Estimates, from a fitted model

Re: ML-estimated refractive index of Sr₇Ge₃WO₁₆
It's 1.79. Re: ML-estimated refractive index of Cs0.1K0.9As1.87 (space group I4/mmm)
It's 2.84. Re: ML-estimated refractive index of LiCoSiO₄ (space group R3, #146)
It's 1.79. Re: ML-estimated refractive index of Ca₃Al₂Cl₁₂O₁₂ (space group Ia3̄d, #230)
It's 1.72. Re: ML-estimated refractive index of Mg₀.₅₉Zn₀.₄₁O
It's 1.84.